Approximate values from a learned model (not simulated directly).

compound	symmetry	method	result
TaTi3	Immm	ML-r2SCAN, quasi-harmonic to first order	mean linear thermal expansion at 300 K by r2SCAN 7.1 10⁻⁶/K
CON2S2	C2/c	ML-r2SCAN	mean linear thermal expansion at 300 K 25.9 ppm/K